# Values estimated by a neural network for possibly hypothetical materials

amorphous Ta0.4Al0.35Si0.25Ox
functional: ML-r2SCAN
remark: a learned potential made the glass
formation energy: -2.98 eV/atom

amorphous Al0.74Ta0.22Si0.04Ox
functional: ML-r2SCAN
remark: a learned potential made the glass
formation energy: -3.07 eV/atom

amorphous Al0.54Ta0.27Si0.19Ox
functional: ML-r2SCAN
remark: a learned potential made the glass
formation energy: -3.03 eV/atom

amorphous Ge–As–Se (14 at.% Ge, 47 at.% As and 39 at.% Se)
functional: ML-r2SCAN+D3
remark: a learned potential made the glass
formation energy: -0.01 eV/atom